These calculated values have been blurred a little, so none is exact.

For the conduction band offset of In₀.₀₆₂₅Al₀.₀₆₂₅Ga₀.₈₇₅N with respect to In₀.₂₅Al₀.₇₅N of the InₓAl₁₋ₓN (x = 0.25)–In₀.₀₆₂₅Al₀.₀₆₂₅Ga₀.₈₇₅N heterointerface, coherently strained to (0001)-oriented GaN, approximate HSE06 with spin–orbit coupling yields about 0.04 eV.
We consider the Si₁₋ₓGeₓ (x = 0.75)–Si heterointerface, coherently strained to (001)-oriented Si₀.₅Ge₀.₅, for which the approximate HSE06 with spin–orbit coupling conduction band offset of Si with respect to Si₀.₂₅Ge₀.₇₅ is -0.51 eV.
Entry for β-Al0.75Ga1.25O3/β-Al1.5Ga0.5O3 on β-Al1.25Ga0.75O3(010): approximate dielectric-dependent hybrid with spin–orbit coupling conduction band offset of β-Al₁.₅Ga₀.₅O₃ with respect to β-Al₀.₇₅Ga₁.₂₅O₃ = about 0.76 eV.
The approximate HSE06 with spin–orbit coupling value of the conduction band offset of In₀.₂₅Ga₀.₇₅As₀.₅P₀.₅ with respect to Al₀.₉₃₇₅Ga₀.₀₆₂₅As₀.₈₁₂₅P₀.₁₈₇₅ for the Al₀.₉₃₇₅Ga₀.₀₆₂₅As₀.₈₁₂₅P₀.₁₈₇₅–In₀.₂₅Ga₀.₇₅As₀.₅P₀.₅ heterointerface, coherently strained to (001)-oriented GaAs is 0.04 eV.
The conduction band offset of Zn₀.₅Cd₀.₅Se with respect to MgS₀.₁₈₇₅Se₀.₇₅Te₀.₀₆₂₅ obtained with approximate HSE06 with spin–orbit coupling for the MgS₀.₁₈₇₅Se₀.₇₅Te₀.₀₆₂₅–ZnₓCd₁₋ₓSe (x = 0.5) heterointerface, coherently strained to (001)-oriented InP is about -0.76 eV.
Checked the approximate HSE06 with spin–orbit coupling conduction band offset of Ge₀.₉₃₇₅Sn₀.₀₆₂₅ with respect to AlAs₀.₁₂₅P₀.₇₅Sb₀.₁₂₅ for the AlAs₀.₁₂₅P₀.₇₅Sb₀.₁₂₅–Ge₁₋ₓSnₓ (x = 0.0625) heterointerface, coherently strained to (110)-oriented Ge (remark: this method failed a lab check: barrier for electrons) and got about 0.1 eV.
System: the InₓGa₁₋ₓP (x = 0.25)–AlAs₁₋ₓPₓ (x = 0.25) heterointerface, coherently strained to (001)-oriented In₀.₀₆₂₅Ga₀.₉₃₇₅As; functional: approximate HSE06 with spin–orbit coupling; conduction band offset of AlAs₀.₇₅P₀.₂₅ with respect to In₀.₂₅Ga₀.₇₅P: about -0.12 eV.
The short answer is that the approximate HSE06 with spin–orbit coupling conduction band offset of MgS with respect to Zn₀.₅₆₂₅Cd₀.₄₃₇₅S for the ZnₓCd₁₋ₓS (x = 0.5625)–MgS heterointerface, coherently strained to (001)-oriented GaAs is about 1.10 eV.
For the PbZrₓTi₁₋ₓO₃ (x = 0.75)–SrZrₓHf₁₋ₓO₃ (x = 0.25) heterointerface, coherently strained to (001)-oriented SrZr₀.₂₅Hf₀.₇₅O₃ (remark: this method failed a lab check: barrier for electrons), the conduction band offset of SrZr₀.₂₅Hf₀.₇₅O₃ with respect to PbZr₀.₇₅Ti₀.₂₅O₃ at the approximate dielectric-dependent hybrid with spin–orbit coupling level of theory is about 1.8 eV.
Q: What is the approximate dielectric-dependent hybrid with spin–orbit coupling conduction band offset of β-In₀.₂₅Ga₁.₇₅O₃ with respect to β-Al₀.₇₅In₀.₅Ga₀.₇₅O₃ for the β-Al₀.₇₅In₀.₅Ga₀.₇₅O₃–β-(InₓGa₁₋ₓ)₂O₃ (x = 0.125) heterointerface, coherently strained to (010)-oriented β-Al₀.₅Ga₁.₅O₃? A: -0.29 eV.
The value we adopt for the approximate HSE06 with spin–orbit coupling conduction band offset of GaAs₀.₇₅Sb₀.₂₅ with respect to Al₀.₅₆₂₅Ga₀.₄₃₇₅As₀.₄₃₇₅Sb₀.₅₆₂₅ of the Al₀.₅₆₂₅Ga₀.₄₃₇₅As₀.₄₃₇₅Sb₀.₅₆₂₅–GaAs₁₋ₓSbₓ (x = 0.25) heterointerface, coherently strained to (001)-oriented InP is -0.82 eV.
For reference, the approximate HSE06 with spin–orbit coupling conduction band offset of GaP with respect to AlAs₀.₁₈₇₅P₀.₈₁₂₅ for AlAs0.1875P0.8125/GaP on GaP(110) is 0.53 eV.
The approximate dielectric-dependent hybrid with spin–orbit coupling functional places the conduction band offset of Ca₀.₅Pb₀.₅HfO₃ with respect to BaHf₀.₅Sn₀.₅O₃ for the BaHfₓSn₁₋ₓO₃ (x = 0.5)–CaₓPb₁₋ₓHfO₃ (x = 0.5) heterointerface, coherently strained to (001)-oriented BaHf₀.₅Sn₀.₅O₃ (remark: this method failed a lab check: barrier for electrons) at -0.6 eV.
The approximate HSE06 with spin–orbit coupling result for the conduction band offset of In₀.₃₁₂₅Al₀.₆₈₇₅Sb with respect to In₀.₀₆₂₅Al₀.₉₃₇₅Sb of the InₓAl₁₋ₓSb (x = 0.0625)–InₓAl₁₋ₓSb (x = 0.3125) heterointerface, coherently strained to (110)-oriented In₀.₃₁₂₅Al₀.₆₈₇₅Sb is -0.1 eV.
Checked the approximate HSE06 with spin–orbit coupling conduction band offset of Ge with respect to Si₀.₈₇₅Sn₀.₁₂₅ for the Si₁₋ₓSnₓ (x = 0.125)–Ge heterointerface, coherently strained to (110)-oriented Ge and got 0.35 eV.
In the case of Si0.5Ge0.5/Ge on Si0.5Ge0.5(001), the conduction band offset of Ge with respect to Si₀.₅Ge₀.₅ from approximate HSE06 with spin–orbit coupling is about 0.13 eV.
